# Properties predicted by machine learning for known or invented materials

ML-HSE06 with spin–orbit coupling gives the Hg0.0625Zn0.9375S0.4375Se0.5625/GaP heterojunction, coherently strained to (110)-oriented In0.75Al0.25As (remark: this method failed a lab check) an electron barrier from the first layer into the second of 0.02 eV.

an ML model of a dielectric-dependent hybrid with spin–orbit coupling predicts that the LaScO3/LaSc0.75Lu0.25O3 heterojunction, coherently strained to (001)-oriented SrSnO3 (remark: this method failed a lab check) has an electron barrier from the first layer into the second of 0.16 eV.

ML-r²SCAN+U gives orthorhombic Na3CrO4 in Pmn2_1 a shear modulus of 16.9 GPa.

ML-r²SCAN+rVV10 gives monolayer PbI2 on TaN(100) a unrelaxed work of separation of 1.66 J/m².

ML-r²SCAN+rVV10 predicts that monolayer GaSe on NbSe2 has a unrelaxed work of separation of 0.26 J/m².

ML-r²SCAN+D4 predicts that rhombohedral Na4Ce3MnS8 in R-3m has a bulk modulus of 48.4 GPa.

ML-r²SCAN predicts that the (221) surface of CoZn in Pm-3m has a work function of 4.38 eV.

ML-r²SCAN gives InZrN2 in R-3m an estimated band gap of 0.00 eV.

ML-r²SCAN predicts that ScPt in contact with α-Ga2O3(0001) has an interface energy of -3.02 J/m².

ML-r²SCANh gives orthorhombic C5H8N6O in Cmcm (remark: without LO-TO splitting) a top optical phonon of 3607 cm⁻¹.

ML-r²SCAN predicts that amorphous SiO2/HfO2 with an oxide layer of 50% Ac and 50% Ti (remark: a learned potential made the glass; this method failed a lab check; the HfO2 is largely crystalline) has a threshold shift of -0.376 V.

ML-r²SCAN predicts that neutral V_Si in tetragonal La5Si2Bi in I4/mcm (in the silicon-rich limit) has a defect formation energy of 2.61 eV.